Rough figures, taken from calculations and perturbed at random.

At the approximate r2SCAN+rVV10 with HSE06 band edges level, the conduction band discontinuity ΔEc (positive if higher in the top layer) for the 2D heterostructure ZrSe2/HfSe2 is about -0.31 eV.
Next is a Σ13(134) GB in Ir with C_i (site 3) + F_Ir (roomy site) + N_Ir (tight site), where approximate r2SCAN (Ansatz, on a learned potential's structure, grain ang: 11.5, mesh ang: 24) puts the segregation energy per point defect at about -1.00 eV.
If approximate HSE06 is used for an interfacial N_Ge or N_Si defect in the Ge/Si(110) heterostructure (1.59×10¹⁴ atoms/cm²) (remark: another sort of site lies lower), the resulting impurity energy in bulk germanium relative to bulk silicon is 0.39 eV.
System: a-Ti0.50(Si,Ge)0.50/Si0.5Ge0.5 (wide contact sample 7, dopant: S on Ge, plane 3, site 5, NN: 2 Ge, 2 Si); functional: approximate r2SCAN (VASP, relaxed); change in electron Schottky barrier height: -0.3 eV.
The approximate HSE06 metastable (2-/3-) level's depth below the conduction band minimum for C on O's site next to N on O's site in monoclinic ZrO2 (P21/c) (remark: a level of C_O–N_O may be missing) is about 2.54 eV.
Q: What is the approximate r2SCAN (3+/2+) level relative to the valence band maximum for C on O's site in HfO2 (Pca21)? A: 2.33 eV.
Approximate r2SCAN+rVV10 with HSE06 band edges predicts the Schottky barrier height for electrons for P63/mmc V2AlC(0001) on P-31m InSiTe3(0001) (remark: this method failed a lab check: a barrier's change between two metals on one substrate) to be -0.27 eV.
Checked the approximate HSE06 metastable (4+/3+) level relative to the valence band maximum for the O_C-O_C complex in 4H-silicon carbide (remark: O_C–O_C(+4) may not be converged) and got about 0.9 eV.
When Cl interstitial migration in tetragonal tin monoxide (1+ charge state) is treated with approximate HSE06, the migration energy in the (0 0 1) plane is about 1.55 eV.
